Surrogate-model predictions

Crystal & Space group & System & Theory & Result \\
\hline
zircon-type hafnium silicate & - & migration of the C interstitial, charge state 0 & surrogate HSE06 & migration barrier 1.89 eV \\
zirconium silicate & #141 & Co–C defect pair (Co_i–C_O) & estimated HSE06 & binding energy (positive if they attract) (C_O(+1) + Co_i(+2) → C_O–Co_i(+3)) 0.95 eV \\